Machine-learning estimates for real and hypothetical materials

[ML-r²SCAN+rVV10 with HSE06 band edges] HfO2(001) [P4_2/nmc]/MoSe2(0001) [P6_3/mmc] heterointerface, lattice match 2: valence offset (film less substrate) = -3.51 eV
[ML-r2SCAN meta-GGA] InV2O4 [Fd-3m], Va(O)^0, oxygen-rich environment: formation energy = 4.44 eV
[ML-r2SCAN meta-GGA] MgCo2Si [P4/mmm]: bulk modulus = 146 GPa
[ML-r2SCAN meta-GGA] Hf5B12 [R-3m]: mean linear thermal expansion at 300 K = 5.3 ppm/K
[ML-r2SCAN meta-GGA] amorphous Hf56Sr44 oxynitride with 50% N (remark: a learned potential made the glass): static dielectric constant = 17.0
[ML-HSE06 hybrid DFT] Gd4N2S3 [C2/m], N on Gd's site (remark: further charges may be stable): transition level above valence band (+1/0) = 1.04 eV
[ML-r2SCAN meta-GGA] CaTeO3 [Pnma]: mean electron effective mass = 1.55 m_e
[ML-DFT (PBEsol)] Hf4Al2Ga2SiGe2 [P1]: phonon-limited resistivity at 300 K = 27.8 μΩ cm
[ML-r2SCAN meta-GGA] Ba8PdGa2 [C2/m]: plasma frequency = 1.39 eV
[ML-r²SCAN+rVV10] Ce(001)/Pd2Si(10−11) (Fe2P type) interface (remark: this method failed a lab check): work of separation = 2.98 J/m²
[ML-HSE06 hybrid DFT] NaCe2N3 [Immm]: predicted band gap = 2.38 eV
[ML-r2SCAN meta-GGA] SiAg8Hg4Ge3Se8S8 [Pc], temperature: 300: mean lattice thermal conductivity with one isotope of each element at 300 K by the Boltzmann equation in r2SCAN = 0.240 W/(m K)
[ML-r2SCAN meta-GGA] InNiSn3Pd2 [Pm]: formation energy = -0.33 eV/atom
[ML-r²SCAN+U] Hf2NbS3O15 [Pnma]: mean electron effective mass = 5.7 m_e
[ML-HSE06 hybrid DFT] AgNiF3 [Pnma]: predicted band gap = 3.84 eV
[ML-r²SCAN+rVV10] Co6Ni6Bi8Au [I422]: bulk modulus = 105 GPa
[ML-r²SCAN+rVV10] Sc2Se3(001) [Fddd]/Ru7B3(10-10) [P6_3mc] (remark: this method failed a lab check): work of separation = 2.02 J/m²
[ML-r²SCAN with hybrid band edges] amorphous Be0.9Hf0.1O1.1 on GaN (remark: a learned potential made the glass; this method failed a lab check): electron barrier = 2.84 eV
[ML-r²SCAN+rVV10] LuIrGe [Pnma]: bulk modulus = 164 GPa
[ML-r²SCAN+rVV10] Sr8Ca3SnTe12 (2-21) [P-1], from the bulk band edges: ionization energy = 4.46 eV
[ML-r2SCAN meta-GGA] SrHg4Cd (12-30) [P-6]: surface energy = 0.46 J/m2
[ML-r²SCAN+rVV10 with HSE06 band edges] CuMg2AlSe4 [I-42m], Vac(Mg) (remark: further charges may be stable): transition level above valence band (0/-1) = 0.74 eV
[ML-r²SCAN+rVV10 with HSE06 band edges] film of Ir(110) [Fm-3m] on Mg3Nb6O11(01-12) [P-3m1] (remark: this method failed a lab check): electron barrier = 0.66 eV
[ML-r²SCAN+rVV10] Pnma SrSnO3(010) on Cmcm InPO4(010) (remark: this method failed a lab check): work of separation = 1.13 J/m²
[ML-r²SCAN+U] CoPtGa2O6 [I2_12_12_1]: predicted band gap = 1.69 eV
[ML-HSE06 hybrid DFT] Po2Te2MoRu (0001) [P6_3mc], from the bulk band edges: ionization energy = 4.66 eV
[ML-r²SCAN+rVV10] MgAl2GeAs4 [P21/c]: shear modulus = 33.1 GPa
[ML-r2SCAN meta-GGA] EuSi2 on top of Si(110), with interfacial In: interface energy = 1.08 J/m²
[ML-r2SCAN meta-GGA] Pd9Pb4Se8 (0001) [P3]: work function = 4.82 eV
[ML-r2SCAN meta-GGA] Zn3GaCuPd6Pt31 [P1]: predicted band gap = 0.00 eV
[ML-r²SCAN with HSE06 band edges] LaB6 on top of GaN(10-10) (remark: this method failed a lab check): electron barrier = 0.83 eV
[ML-HSE06 on a learned potential's paths] GaScAs2 [I-42d], Sc(i) migration, ion charge: 3, path: the easiest: migration barrier = 0.74 eV